Estimates for ideal, clean interfaces

When Fm-3m MgO(100) on I4/mmm Rb2HgO2(101) is calculated with ML-r2SCAN+rVV10, the work per unit area to separate the interface into two free surfaces is 0.48 J/m2.
When P6₃/mmc Re(101̄0) on top of P4/nmm Ta₂Se(001) is calculated with ML-r2SCAN+rVV10, the work per unit area to separate the interface into two free surfaces is 1.5 J/m2.
We ran ML-r2SCAN+rVV10 on I4/m Ti4O5(101) on R-3m B6As(10-11) (remark: this method failed a lab check: work of separation) and found that its work per unit area to separate the interface into two free surfaces is 3.46 J/m2.
When P-3m1 ZrTe2(0001) on I4/mcm CoSn2(100) is calculated with ML-r2SCAN+rVV10, the work per unit area to separate the interface into two free surfaces is 0.5 J/m2.
We ran ML-r2SCAN+rVV10 on R-3m Y2C(0001) on Immm V3B4(001) and found that its work per unit area to separate the interface into two free surfaces is 2.75 J/m2.
When I4̄2d ZnCN₂(100) on top of R3̄c Ga₂O₃(101̄1) is calculated with ML-r2SCAN+rVV10, the work per unit area to separate the interface into two free surfaces is 1.04 J/m2.
When C2/c MgGeO3(11-1) on P-3m1 SnSe2(0001) is calculated with ML-r2SCAN+rVV10, the work per unit area to separate the interface into two free surfaces is 0.36 J/m2.
When Pnnm Zr₂Se(110) on top of Fd3̄m MgCu₂(110) is calculated with ML-r2SCAN+rVV10, the work per unit area to separate the interface into two free surfaces is 2.84 J/m2.
When Zr(0001)/SrO(001) (rock salt structure) is calculated with ML-r2SCAN+rVV10 (remark: this method failed a lab check: a work of adhesion's change between two substrates), the reversible work per unit area to separate the interface into two free surfaces is 1.43 J/m2.
We ran ML-r2SCAN+rVV10 on Ima2 Ba₂In₂O₅(100) on top of I4̄m2 KGa₃(112) and found that its work per unit area to separate the interface into two free surfaces is 2.5 J/m2.
When Fd3̄m LaNi₂(111) on top of Cmcm YSi(010) is calculated with ML-r2SCAN+rVV10, the work per unit area to separate the interface into two free surfaces is 1.85 J/m2.
We ran ML-r2SCAN+rVV10 on Pm-3m TiIr3(110) on F-43m SiC(110) (remark: this method failed a lab check: work of separation) and found that its work per unit area to separate the interface into two free surfaces is 4.09 J/m2.
When P6₃/m Ti₃Se₄(101̄0) on top of Pnma Ni₂Si(001) is calculated with ML-r2SCAN+rVV10, the work per unit area to separate the interface into two free surfaces is 2.16 J/m2.
When Nb(110)/YTaO₄(1̄11) (M′-fergusonite structure) is calculated with ML-r2SCAN+rVV10 (remark: this method failed a lab check: a work of adhesion's change between two substrates), the reversible work per unit area to separate the interface into two free surfaces is 1.85 J/m2.
We ran ML-r2SCAN+rVV10 on P6̄m2 WC(101̄1) on top of Pnma Ir₃Si₄(100) and found that its work per unit area to separate the interface into two free surfaces is 4.03 J/m2.
We ran ML-r2SCAN+rVV10 on Pm-3m SrHg(100) on Fd-3m NdPt2(111) and found that its work per unit area to separate the interface into two free surfaces is 2.25 J/m2.
When In(101)/LiGaO₂(100) (β-NaFeO2 structure) is calculated with ML-r2SCAN+rVV10 (remark: this method failed a lab check: a work of adhesion's change between two substrates), the reversible work per unit area to separate the interface into two free surfaces is 1.25 J/m2.
When F-43m TbNiSb(110) on R-3m Ba2PCl(10-14) is calculated with ML-r2SCAN+rVV10, the work per unit area to separate the interface into two free surfaces is 1.04 J/m2.
We ran ML-r2SCAN+rVV10 on P4/mbm YB₄(001) on top of Cmcm Nb₂B₃(010) and found that its work per unit area to separate the interface into two free surfaces is 4.72 J/m2.
We ran ML-r2SCAN+rVV10 on Pb(111)/ZnAl₂O₄(001) (spinel structure) (remark: this method failed a lab check: a work of adhesion's change between two substrates) and found that its reversible work per unit area to separate the interface into two free surfaces is 0.45 J/m2.
We ran ML-r2SCAN+rVV10 on Pa-3 PdSb2(111) on Cmce KO(111) (remark: this method failed a lab check: work of separation) and found that its work per unit area to separate the interface into two free surfaces is 0.59 J/m2.
We ran ML-r2SCAN+rVV10 on Pm3̄m RuAl(110) on top of Pnnm FeSe₂(010) (remark: this method failed a lab check: work of separation) and found that its work per unit area to separate the interface into two free surfaces is 2.06 J/m2.
We ran ML-r2SCAN+rVV10 on P6₃/mmc Zr(101̄0) on top of P3̄m1 MgI₂(011̄1) (remark: this method failed a lab check: work of separation) and found that its work per unit area to separate the interface into two free surfaces is 1.17 J/m2.
We ran ML-r2SCAN+rVV10 on I4/mcm Hf₂Si(211) on top of R3̄m TlBiTe₂(101̄4) (remark: this method failed a lab check: work of separation) and found that its work per unit area to separate the interface into two free surfaces is 1.83 J/m2.